* GaRh4Cu3 in P4/mmm: ML-r2SCAN+rVV10 estimated band gap 0.00 eV
* cubic Sc3InN(100)/cubic Gd2O3(110): ML-r2SCAN+rVV10 with HSE06 band edges (remark: this method failed a lab check; 4f levels left out) barrier height ΦBn 0.92 eV
* β-Al1.5In0.25Ga0.25O3/β-Al0.75Ga1.25O3 on β-Al0.75In0.5Ga0.75O3(010): an ML model of a dielectric-dependent hybrid+SOC (remark: this method failed a lab check) CBO (second layer − the first layer) -0.22 eV
* rhombohedral Ba7Hf(BO3)6 in R-3, no. 148: ML-r²SCAN εs 12.0
* orthorhombic Hf4C3O in Cmmm, no. 65: ML-r²SCAN intrinsic resistivity at 300 K 15.1 micro-ohm cm
* orthorhombic ordered Ba0.5Ca0.5Zn0.5Hg0.5C2O6 in C222, no. 21: ML-HSE estimated band gap 4.04 eV
* rhombohedral NaInS2(10-14) with a cubic Ho2O3(110) overlayer, fit 2: ML-r2SCAN+rVV10 with HSE06 band edges (remark: 4f levels left out) VBO (film − the substrate) -1.17 eV
* 3C-Ag, isolated Mn solute atom: ML-r²SCAN solution energy referenced to the solute's elemental chemical potential 0.21 eV